## CoThCl6 (space group P2/c, #13), thorium on the cobalt site (Th_Co)
ML-r2SCAN+rVV10 with HSE06 band edges results
remark: further charges may be stable
transition level above valence band (0/-1): 3.7 eV

## Ag2(OH)Br (space group Pnma), H vacancy
ML-r2SCAN with HSE06 band edges results
remark: further charges may be stable
transition level above valence band (0/-1): 0.8 eV

## MgSn2O5 (space group Cmcm), Al on Sn's site
ML-r2SCAN with HSE06 band edges results
remark: further charges may be stable
transition level above valence band (0/-1): 1.6 eV

## GdW2O6N (space group Pa-3), Mg on Gd's site
ML-r2SCAN with HSE06 band edges results
remark: further charges may be stable
transition level above valence band (0/-1): 1.4 eV

## GeTe (space group R3m, #160), nitrogen replacing tellurium (N_Te)
ML-r2SCAN+rVV10 with HSE06 band edges results
remark: further charges may be stable
transition level above valence band (0/-1): 0.0 eV

## Y2WO6 (space group P2_12_12_1, #19), niobium replacing tungsten (Nb_W)
ML-r2SCAN with HSE06 band edges results
remark: further charges may be stable
transition level above valence band (0/-1): 1.2 eV

## GaTeCl (space group Pnnm), P on Te's site
ML-DD-RSH-CAM results
remark: further charges may be stable
transition level above valence band (0/-1): 1.2 eV

## KInAl2Te4 (space group I422, #97), magnesium replacing indium (Mg_In)
ML-r2SCAN with HSE06 band edges results
remark: further charges may be stable
transition level above valence band (0/-1): 1.4 eV

## ZnCl2 (space group P-3m1, #164), chlorine on the zinc site (Cl_Zn)
ML-r2SCAN with HSE06 band edges results
remark: further charges may be stable
transition level above valence band (0/-1): 2.2 eV

## SrSi2Pt2PbO10 (space group C2/c, #15), lithium replacing strontium (Li_Sr)
ML-DFT-HSE06 results
remark: further charges may be stable
transition level above valence band (0/-1): 0.3 eV

## BaSrAg2Te2F2 (space group P4mm), O on F's site
ML-DD-RSH-CAM results
remark: further charges may be stable
transition level above valence band (0/-1): 0.1 eV

## YBS3O12 (space group C2/c, #15), nitrogen replacing oxygen (N_O)
ML-r2SCAN with HSE06 band edges results
remark: further charges may be stable
transition level above valence band (0/-1): 2.9 eV

## RbLiMoO4 (space group Cc), N on O's site
ML-r2SCAN with HSE06 band edges results
remark: further charges may be stable
transition level above valence band (0/-1): 3.0 eV

## ZnScAlO4 (space group Imma, #74), nitrogen replacing oxygen (N_O)
ML-r2SCAN with HSE06 band edges results
remark: further charges may be stable
transition level above valence band (0/-1): 2.1 eV

## ordered ZnTe0.5Se0.5 (space group P3m1, #156), lithium replacing zinc (Li_Zn)
ML-DD-RSH-CAM results
remark: further charges may be stable
transition level above valence band (0/-1): 0.1 eV

## Dy2O3 (space group C2/m, #12), carbon replacing oxygen (C_O)
ML-DFT-HSE06 results
remark: further charges may be stable; 4f levels left out
transition level above valence band (0/-1): 2.9 eV

## Au2Al2SeS3 (space group C2, #5), missing gold atom (V_Au)
ML-r2SCAN with HSE06 band edges results
remark: further charges may be stable
transition level above valence band (0/-1): 0.3 eV

## Al7Si3BiP7 (space group P-1, #2), phosphorus on the silicon site (P_Si)
ML-r2SCAN with HSE06 band edges results
remark: further charges may be stable
transition level above valence band (0/-1): 1.2 eV

## LaTaO4 (space group P21/c), Ta vacancy
ML-DFT-HSE06 results
remark: further charges may be stable
transition level above valence band (0/-1): 1.7 eV

## Sr2OF2 (space group I4/mmm, #139), fluorine on the oxygen site (F_O)
ML-DFT-HSE06 results
remark: further charges may be stable
transition level above valence band (0/-1): 4.9 eV

## YSb3S6 (space group P21/m), Zr on Y's site
ML-r2SCAN+rVV10 with HSE06 band edges results
remark: further charges may be stable
transition level above valence band (0/-1): 1.5 eV

## SrB2O4 (space group P2_1, #4), native oxygen interstitial (O_i)
ML-r2SCAN with HSE06 band edges results
remark: further charges may be stable
transition level above valence band (0/-1): 2.9 eV

## SiC (space group F-43m), Al on C's site
ML-DFT-HSE06 results
remark: further charges may be stable
transition level above valence band (0/-1): 1.9 eV

## ordered Ga1.5Al0.5O3 (space group C2/c, #15), aluminum on the oxygen site (Al_O)
ML-DFT-HSE06 results
remark: further charges may be stable
transition level above valence band (0/-1): 4.1 eV

## Ge3Ir2S3 (space group R-3, #148), fluorine replacing sulfur (F_S)
ML-DFT-HSE06 results
remark: further charges may be stable
transition level above valence band (0/-1): 1.0 eV

## Na8TiSb4 (space group Fd-3m), Ca on Na's site
ML-DD-RSH-CAM results
remark: further charges may be stable
transition level above valence band (0/-1): 1.9 eV

## Zn2GeSiP4 (space group I-4, #82), carbon replacing phosphorus (C_P)
ML-r2SCAN with HSE06 band edges results
remark: further charges may be stable
transition level above valence band (0/-1): 0.0 eV

## Ag2ZnSnS4 (space group I-42m), As on S's site
ML-r2SCAN with HSE06 band edges results
remark: further charges may be stable
transition level above valence band (0/-1): 1.1 eV

## Sr6CaHf(BO3)6 (space group R-3, #148), lithium replacing strontium (Li_Sr)
ML-DFT-HSE06 results
remark: further charges may be stable
transition level above valence band (0/-1): 0.9 eV

## Sr2SnO4 (space group I4/mmm, #139), nitrogen replacing oxygen (N_O)
ML-r2SCAN with HSE06 band edges results
remark: further charges may be stable
transition level above valence band (0/-1): 2.1 eV

## ordered ZnSe0.875S0.125 (space group F-43m, #216), nitrogen replacing selenium (N_Se)
ML-DFT-HSE06 results
remark: further charges may be stable
transition level above valence band (0/-1): 0.1 eV

## CdZnSi2P4 (space group I-4, #82), lithium replacing cadmium (Li_Cd)
ML-DFT-HSE06 results
remark: further charges may be stable
transition level above valence band (0/-1): 0.1 eV